Approximate values from a learned model for materials that may not exist

| formula | functional | remark | unrelaxed work of separation [J/m²] |
|---|---|---|---|
| Mo3Zn on amorphous HfSiO4 with 7 O/nm² between them | ML-r2SCAN | a learned potential made the glass | 1.53 |
| Cu3Ag on amorphous SiO2 | ML-r2SCAN | a learned potential made the glass | 0.34 |
| crystalline Ta3HfC4/a-HfO2 stack | ML-r2SCAN | a learned potential made the glass | 2.02 |
| crystalline Rh3Ti/a-HfO2 stack | ML-r2SCAN | a learned potential made the glass | 2.76 |
| crystalline Mo3ZnN4/a-ZrO2 stack | ML-r2SCAN | a learned potential made the glass | 2.13 |
| largely disordered RuTl on amorphous HfO2 with 7 O/nm² between them | ML-r2SCAN | a learned potential made the glass | 2.12 |
| crystalline AlOs/a-ZrO2 stack, interfacial oxygen 2 nm⁻² | ML-r2SCAN | a learned potential made the glass | 3.24 |
| Ni3Mn/a-ZrO2 stack | ML-r2SCAN | a learned potential made the glass | 1.88 |
| crystalline Mo3Os on amorphous Al2O3 | ML-r2SCAN | a learned potential made the glass | 2.40 |
| PtLa/a-HfO2 stack | ML-r2SCAN | a learned potential made the glass | 2.69 |
| Co3Ca/a-HfSiO4 stack | ML-r2SCAN | a learned potential made the glass | 1.90 |
| largely disordered Ca on amorphous Al2O3 with 2 O/nm² between them | ML-r2SCAN | a learned potential made the glass | 3.14 |